According to ML-r2SCAN+rVV10, TlBi31O16Se32 in P4mm has a heat of formation of -0.73 eV per atom. According to ML-r²SCAN, Hf6Ga2B in P-62m has a compression modulus of 131 GPa. According to ML-r2SCAN+rVV10, YbAuBi in P63mc has a compression modulus of 65 GPa. At the ML-r²SCAN level, yttrium zirconium oxide glass (Y0.63Zr0.37O1.685) (remark: a learned potential made the glass) shows a DC dielectric constant of 20.5. According to ML-r2SCAN with HSE06 band edges, interstitial Hg in HgSc2Se4 in Fd-3m (remark: further charges may be stable) has an E(0/1+) - E_VBM of 0.77 eV. According to ML-HSE06+SOC, the Hg0.0625Cd0.1875Mg0.75Se/GaSb heterojunction, coherently strained to (001)-oriented InAs (remark: this method failed a lab check) has a CBM of GaSb relative to Hg0.0625Cd0.1875Mg0.75Se of 0.10 eV. At the ML-r2SCAN+rVV10 level, C7H8Cl2O4 in No. 6 shows a compression modulus of 13.5 GPa. According to ML-r²SCAN, a NiLa2GeN(010) slab in No. 11 has a WF of 2.83 eV.